Approximate values: calculated results with some random noise added.

At the approximate r2SCAN level, the activation energy of diffusion for vacancy-assisted diffusion of substitutional Mo on Ir sites in Ir (iridium) is 4.59 eV.
Checked the approximate r2SCAN activation energy of diffusion for vacancy-assisted diffusion of substitutional Mn on Ta sites in bcc tantalum metal and got 3.78 eV.
For Ni migration by the vacancy mechanism in Pt (Fm-3m, fcc, on Pt's site, paired with a vacancy of Pt), the activation energy of diffusion at the approximate r2SCAN level of theory is about 2.1 eV.
At the approximate r2SCAN level, the activation energy of diffusion for vacancy-assisted diffusion of substitutional vanadium on Ta sites in bcc tantalum metal is about 4.04 eV.
Approximate r2SCAN predicts the activation energy of diffusion for vacancy-assisted diffusion of substitutional Mn on Nb sites in Nb (niobium metal) to be about 2.85 eV.
Approximate r2SCAN activation energy of diffusion for vacancy-assisted diffusion of substitutional vanadium on Pt sites in Pt (platinum) (remark: In r2SCAN the guest polarises the host, so that the supercell has 14 Bohr magnetons at the lowest form, and 4 at the saddle): about 2.36 eV.
The approximate r2SCAN value of the activation energy of diffusion for Co migration by the vacancy mechanism in Au (Fm-3m, fcc, on Au's site, paired with a vacancy of Au) is about 0.7 eV.
Using approximate r2SCAN, we find that the activation energy of diffusion for vacancy-assisted diffusion of substitutional Ru on Al sites in Al (aluminum) is about 3.06 eV.
The approximate r2SCAN value of the activation energy of diffusion for vacancy-assisted diffusion of substitutional Si on Pt sites in Pt (platinum) (remark: The final single points moved r2SCAN's barrier by -0.10 eV, so it depends on the k-points, or on which electronic state a run finds) is 0.5 eV.
For the activation energy of diffusion for vacancy-assisted diffusion of substitutional Sn on Mo sites in Mo (molybdenum), the approximate r2SCAN value is 4.22 eV.
For vacancy-assisted diffusion of substitutional Sn on Ti sites in hcp titanium, the activation energy of diffusion expected from approximate r2SCAN is 3.5 eV.
Modelling vacancy-assisted diffusion of substitutional Ga on Ti sites in hcp titanium with approximate r2SCAN, one finds that the activation energy of diffusion is 3.19 eV.
